the junction between In$_{0.5625}$Al$_{0.4375}$As$_{0.1875}$P$_{0.75}$Sb$_{0.0625}$ and In$_{0.125}$Ga$_{0.875}$As, coherently strained to (001)-oriented GaAs was studied in ML-HSE06 + SOC (remark: this method failed a lab check), where its hole barrier from the first layer into the second equals -0.34 eV.